1. gallium-antimony-tellurium-selenium glass (18 at.% Ga, 3 at.% Sb, 8 at.% Te and 71 at.% Se): ML-r²SCAN+D3 (remark: a learned potential made the glass) estimated energy gap excluding band tails 1.16 eV
2. amorphous Si61Ta30Al9 oxide: ML-r2SCAN meta-GGA (remark: a learned potential made the glass) estimated gap with tail states 3.88 eV
3. Cs2TiSe3 (#4): ML-r2SCAN meta-GGA formation energy per atom -1.48 eV/atom
4. ThAg2As2 (#164): ML-r2SCAN meta-GGA bulk modulus B 85 GPa